# Approximate values from a learned model for possibly hypothetical materials (not calculations)

Formula & Symmetry & Case & Theory & Remark & Result \\
\hline
RuOsSi3 & Pbcn, #60 & - & ML-r2SCAN & - & mean lattice thermal conductivity with one isotope of each element at 300 K by the Boltzmann equation in r2SCAN 4.7 W/(m K) \\
Li4Zn2N & Fd-3m, #227 & - & ML-r²SCAN+rVV10 & - & shear modulus 32.3 GPa \\
K(110)/bismite-type Bi2O3(010) stack & - & - & ML-r²SCAN+rVV10 with HSE06 band edges & - & electron barrier 0.39 eV \\
amorphous 50Al2O3–50Lu2O3 (mol%) & - & - & ML-r2SCAN & a learned potential made the glass & static dielectric constant 11.8 \\
Fe2S2O9 homobilayer & - & - & ML-r²SCAN+rVV10 & this method failed a lab check & work of separation 0.342 J/m² \\
amorphous N89Al11 oxynitride with 25% N & - & - & ML-r²SCAN+rVV10 & a learned potential made the glass & Young's modulus 42.6 GPa \\
Sc2Hf4C7 & I4/mmm & (001) surface & ML-r2SCAN & - & work function 3.72 eV \\
Cs2AgBrF8 & Immm, #71 & - & ML-r2SCAN & - & hole mass 9.0 m_e \\